Surrogate-model predictions for known or invented materials.

Li<sub>4</sub>Ca<sub>4</sub>Ga<sub>3</sub>B<sub>3</sub>C<sub>10</sub> in P3m1, (11-20) facet / ML-r²SCAN / surface formation energy: 1.4 J/m2
Nb<sub>3</sub>Zn<sub>6</sub>Ga<sub>9</sub>Si<sub>2</sub> in P4/mmm, (103) facet / ML-r²SCAN / surface formation energy: 1.0 J/m2
Ti<sub>5</sub>NiZn<sub>4</sub> in P4/mmm, (103) facet / ML-r²SCAN / surface formation energy: 1.9 J/m2
CdSn<sub>2</sub>GeS<sub>4</sub> in R3m, (10-14) facet / ML-r²SCAN / surface formation energy: 0.2 J/m2
Nb4LiSi in P4/mcc, (310) surface / ML-r²SCAN / surface formation energy: 2.2 J/m2
Sc<sub>4</sub>IrAg<sub>3</sub> in P4/mmm, (110) facet / ML-r²SCAN / surface formation energy: 1.3 J/m2
Si2C in P-3m1, (01-12) surface / ML-r²SCAN / surface formation energy: 1.6 J/m2
Zr2Pd3Cd in P4/mmm, (001) surface / ML-PBEsol / surface formation energy: 1.3 J/m2
NiIrTa<sub>2</sub>O<sub>8</sub> in P-42<sub>1</sub>m, (100) facet / ML-r²SCAN / surface formation energy: 1.4 J/m2
Sc<sub>8</sub>MgCd<sub>3</sub>Se<sub>16</sub> in P-4m2, (001) facet / ML-r2SCAN+rVV10 / surface formation energy: 0.7 J/m2
Hf<sub>3</sub>ZrAs<sub>4</sub> in Cmmm, (010) facet / ML-r²SCAN / surface formation energy: 0.8 J/m2
Hf<sub>5</sub>Al<sub>2</sub>N<sub>3</sub> in R-3m, (01-12) facet / ML-r²SCAN / surface formation energy: 1.8 J/m2